A fitted model's guesses:

We ran ML-r²SCAN+rVV10 on Rb2Pa2PuSe6 (space group P4/mmm) and found that its ω_p is 0.66 eV.
We ran ML-r²SCAN+rVV10 on amorphous Si97Al3 oxide (remark: a learned potential made the glass) and found that its formation energy relative to the pure elements is -2.97 eV/atom.
We ran ML-r²SCAN+rVV10 on cubic AlAs(111)A on top of hexagonal LaBr3(10-10) (remark: this method failed a lab check) and found that its interfacial work of separation is 0.46 J m⁻².
We ran ML-r²SCAN+rVV10 with HSE06 band edges on P-43m Cu3VSe4(100) on Pbam Ca2SnO4(101) and found that its VBM of the film relative to the substrate is 1.70 eV.
When Mg(0001) on a SiO2(110) (rutile type) substrate is calculated with ML-r²SCAN+rVV10 (remark: this method failed a lab check), the interfacial work of separation is 1.05 J m⁻².
We ran ML-r²SCAN on Ti6Ni9Bi10Sb5 (space group Cmcm) and found that its ω_p is 1.99 eV.
When Sr2GaSbSe5 (space group Cmc21) is calculated with ML-HSE06, the predicted energy band gap is 1.46 eV.
When amorphous In2O3–SnO2–WO3 (77 mol% In2O3, 14.2 mol% SnO2, 8.8 mol% WO3) is calculated with ML-r²SCAN with HSE06's shift (remark: a learned potential made the glass; this method failed a lab check), the predicted Tauc optical gap is 2.39 eV.
When monolayer GaSe on Ta2Se is calculated with ML-r²SCAN+rVV10 with HSE06 band edges (remark: this method failed a lab check), the Schottky barrier height for electrons is 0.50 eV.
When NaLiBa2H6 (space group P21) is calculated with ML-HSE06, the ε_inf is 3.67.
When Sr2YAlSe5 (space group P21) is calculated with ML-r²SCAN and r²SCAN+rVV10, the ε_inf is 5.51.
We ran ML-HSE06+SOC on AlP/AlAs0.1875Sb0.8125 on a (001) InP substrate (remark: this method failed a lab check) and found that its VBM of the first layer relative to the second layer is -0.94 eV.